Approximate values from a learned model for possibly hypothetical materials (not calculations):

Task: estimate the ML-hybrid DFT (HSE06) result for Bi2HgVO6 (space group R3).
Answer: electronic polarisability 21.4 Å³ per formula unit

Q: What does ML-DFT (r2SCAN) give for LuBiTe₃Se₆O₂₁ (space group Cmm2)?
A: The electronic polarisability is 47.0 Å³ per formula unit.

Task: estimate the ML-hybrid DFT (HSE06) result for Zn₂PoS (space group I-42d).
Answer: electronic polarisability 16.3 Å³ per formula unit

Q: What does ML-hybrid DFT (HSE06) give for the strontium mercury zirconium telluride Sr₂HgZrTe₅ (space group Cmc2₁)?
A: The electronic polarisability is 51.4 Å³ per formula unit.

Task: estimate the ML-r2SCAN and r2SCAN+rVV10 result for Sc₂Ag₈Bi₁₄Se₃S₂₁F₈ (space group P-1).
Answer: electronic polarisability 85 Å³ per formula unit

Q: What does ML-hybrid DFT (HSE06) give for BaSn(TaO4)2 (space group P2/m)?
A: The electronic polarisability is 19.3 Å³ per formula unit.

Q: What does ML-hybrid DFT (HSE06) give for Zn2NBr (space group Pna21)?
A: The electronic polarisability is 9.5 Å³ per formula unit.

Task: estimate the ML-hybrid DFT (HSE06) result for BaCaO2 (space group I41/amd).
Answer: electronic polarisability 7.9 Å³ per formula unit